ML estimates for real and hypothetical materials (not simulated directly):

ML-DFT-r2SCAN gives orthorhombic NaGaH2 (Cmcm) an electron polaron mass of 0.21 m_e. ML-DFT-r2SCAN predicts that orthorhombic AuLaO3 (Cmmm) has an electron polaron mass of 6 m_e. ML-r2SCAN+rVV10 and r2SCAN gives Mg3Cd4S7 (P63) an electron polaron mass of 0.26 m_e. ML-r2SCAN+rVV10 and r2SCAN gives ScZn3P3 (P63/mmc) an electron polaron mass of 0.6 m_e. ML-DFT-r2SCAN gives Ba3Be6Si4TeO20 (C2/m) an electron polaron mass of 1.8 m_e. ML-DFT-r2SCAN predicts that orthorhombic CuZnAlSe3 (C2221) has an electron polaron mass of 0.16 m_e. ML-DFT-r2SCAN predicts that orthorhombic Rb2Ni3Te4 (Fmmm) has an electron polaron mass of 1.0 m_e. ML-DFT-r2SCAN gives orthorhombic CuInTeS (I212121) an electron polaron mass of 0.08 m_e. ML-DFT-r2SCAN gives orthorhombic Ca2TaN3 (Cmc21) an electron polaron mass of 1.2 m_e. ML-DFT-r2SCAN predicts that cubic ordered In0.25Al0.75P (P-43m) has an electron polaron mass of 0.4 m_e. ML-DFT-r2SCAN predicts that trigonal CaAl10Si3Ni2O24 (P-3m1) has an electron polaron mass of 11 m_e. ML-DFT-r2SCAN gives Cd2Hf3O8 (C2/m) an electron polaron mass of 0.6 m_e. ML-r2SCAN+rVV10 and r2SCAN gives monoclinic CaSb2F12 (C2) an electron polaron mass of 2.7 m_e. ML-DFT-r2SCAN predicts that triclinic Ag4AlF7 (P-1) has an electron polaron mass of 1.5 m_e. ML-DFT-r2SCAN predicts that trigonal MgBeW2N4 (P-3m1) has an electron polaron mass of 0.8 m_e. ML-DFT-r2SCAN predicts that tetragonal Ga2SeS2 (P42/mnm) has an electron polaron mass of 0.4 m_e.